These calculated values have been blurred a little, so none is exact

cubic indium sesquioxide, pair made of a N substitutional on O and F at an interstitial site (N_O–F_i)
functional: approximate HSE06
remark: N_O–F_i(+4) can rearrange into a lower defect; N_O–F_i(+4) may not be converged; N_O–F_i can rearrange into a lower defect; F_i can rearrange into a lower defect
binding energy Eb (isolated defects minus complex) for N_O^{4+} + F_i^{0} ⇌ (N_O-F_i)^{4+}: 1.43 eV

monoclinic hafnium dioxide in P21/c, monoclinic, pair made of a La substitutional on Hf and a Si substitutional on Hf (La_Hf–Si_Hf)
functional: approximate HSE06
binding energy Eb (isolated defects minus complex) for La_Hf^{-} + Si_Hf^{0} ⇌ (La_Hf-Si_Hf)^{-}: 0.91 eV

B3 aluminium arsenide, O substitutional on As (O_As)
functional: approximate HSE06
charge-state transition level (0/-) referenced to the VBM: 1.4 eV

calcium difluoride in Fm-3m, cubic, pair made of an O substitutional on F and H at an interstitial site (O_F–H_i)
functional: approximate HSE06
charge-state transition level (0/2-) referenced to the VBM: 7.81 eV